Estimates, from a fitted model

Each compound, then its ML-estimated C33 [GPa]
Ba3I2O2F12 = 61
IN = 37.9
Ge2In4Mn6Y = 170
ordered TiSi1.5Ge0.5 = 373
Co0.99Ir0.01O2H2 = 66
Mg0.0624Sr0.0006Zr0.063Al0.874N = 327
Cl12Cs4Ge3Ni = 32.8
BaClCo3F10Na3 = 83
Al5Ca6N9 = 190
S6Y = 55
Zn0.97Cd0.03S = 124
Pt5PdP = 331
SnC (tin carbide) = 244
ScTl0.92Ag0.08Se2 = 87
Zn0.029Ti0.029Al0.8478In0.0942N = 332
Mg0.92Mn0.08O2H2 = 52
LiNaO4Te = 133
C5Re6 = 894
Sm2Si3Rh = 162
Mo5SiSb2 = 371
NbGa2 = 251
Cr2LaSi2Sn = 150
GeMo3O10Re = 416
Ho0.03Er0.97 = 81
CoF3Tl = 130
NdNi2Mo2C = 280